# Learned estimates of DFT results for real and hypothetical materials (not simulated directly)

ML-r²SCAN run on Sc4Ag3 (R-3m) finished: ⟨ε2^inter⟩ (800–2500 nm) = 33.7